Surrogate-model predictions

estimated HSE06 run on orthorhombic Hf1 O2 [#29], boron–nitrogen defect pair (BHf–NO) finished: pairing energy (isolated defects minus complex) for B_Hf^{2-} + N_O^{1-} → (B_Hf-N_O)^{3-} = -0.08 eV
surrogate HSE06 run on 3C-SiC, oxygen–tin defect pair (OC–SnC) finished: pairing energy (isolated defects minus complex) for O_C^{1+} + Sn_C^{0} → (O_C-Sn_C)^{1+} = 0.79 eV
estimated HSE06 run on alpha-Al2O3, beryllium–potassium defect pair (Be_Al–K_i) finished: pairing energy (isolated defects minus complex) for Be_Al^{0} + K_i^{1+} → (Be_Al-K_i)^{1+} = 0.71 eV